Calculated results with some random noise added

With approximate HSE06, we obtain for the (Mg_Hf + Nb_Hf) complex in baddeleyite-type hafnium(IV) oxide (remark: the host may rearrange around Mg_Hf–Nb_Hf(+1)) a transition level above valence band (+1/-1) of 1.08 eV.